Surrogate-model predictions

compound & space group & system & theory & remark & result \\
\hline
θ-Al2O3 & - & W_Al substitution beside substitutional tellurium on the oxygen sublattice & ML-HSE06 & - & defect-pair binding energy for Te_O(0) + W_Al(+1) → Te_O–W_Al(+1) 0.74 eV \\
HfO2 & Pca21 & 1NN complex of the Mo_Hf substitutional defect with Li occupying one Hf site & estimated HSE06 & shallow levels aren't counted & ε(-2/-3) − E_V 3.85 eV \\